| Crystal | Space group | Theory | Average lattice thermal conductivity κ<sub>L</sub> at 300 K without isotope scattering (Boltzmann transport equation, r2SCAN) [W/(m K)] |
|---|---|---|---|
| Zr<sub>3</sub>NiPt<sub>2</sub>In<sub>2</sub>Te | No. 44 | ML-DFT (r2SCAN) | 8 |
| MgBeSn<sub>2</sub>As<sub>3</sub>P | No. 43 | ML-r2SCAN+rVV10 | 15 |